Rough figures, taken from calculations and perturbed at random.

The approximate r²SCAN number for the segregation energy per defect of a (10$\bar{1}$2) grain boundary in Ru with O substituted at the large-volume site is about -0.08 eV.
In this work, the electron barrier for P63/mmc C(0001) on Pmc21 AlGaN2(010) [wurtzite (10-10)] (remark: this method failed a lab check: a barrier's change between two metals on one substrate) at the approximate r²SCAN+rVV10 with HSE06 band edges level is 1.95 eV.
When PtTe2 on WSSe is treated with approximate r²SCAN+rVV10 with HSE06 band edges, the electron barrier from the lower sheet into the upper is -0.9 eV.
The short answer is that the approximate HSE06 metastable transition level above valence band (+2/+1) for Cd on In's site next to a vacancy of P in zinc-blende InP (F-43m) is 1.11 eV.
If approximate r²SCAN is used for oxygen sitting on arsenic or phosphorus sites where the In$_{0.5}$Ga$_{0.5}$P layer meets the underlying GaAs(001) (0.78 × 10¹⁴ atoms per square centimeter), the resulting segregation energy (from the interior of In0.5Ga0.5P) is 0.08 eV.
Entry for Al in place of Ga or In at the interface of In0.25Ga0.75As on GaAs(001) (1.56×10¹⁴ per cm²): approximate r²SCAN energy relative to the main interface site (in place of Ga, in the third atomic layer of GaAs) = 0.0 eV.
Density functional theory with approximate r²SCAN+rVV10 puts the unrelaxed work of separation for BiOCl monolayer contacted by TiN(110) (remark: the sheet didn't stay whole) at about 1.9 J/m².
In the case of Zr migration by the vacancy mechanism in Ru (P63/mmc, hcp, on Ru's site, paired with a vacancy of Ru), the vacancy formation energy from approximate r²SCAN is about 2.78 eV.
System: a complex of the N interstitial and the N interstitial in monoclinic hafnium oxide (P2$_1$/c) (remark: N_i–N_i(-6) can rearrange into a lower defect; N_i–N_i(-6) is lower with its parts further apart; the host may rearrange around N_i–N_i(-6); N_i–N_i(-6) may not be converged); functional: approximate HSE06; metastable transition level below conduction band (-5/-6): about 1.86 eV.
In the case of the Si$_{0.75}$Ge$_{0.25}$/Si(110) interface containing Cu interstitials (1.19 × 10¹⁴ atoms per square centimeter) (remark: the alloy is an ordered stand-in), the energy relative to the main interface site (as an interstitial, in the interior of Si) from approximate HSE06 is 0.0 eV.
As for P21/c Ag2SiS3(001) on F-43m CdTe(100), the valence offset (film less substrate) with approximate r²SCAN+rVV10 with HSE06 band edges comes out at -0.83 eV.
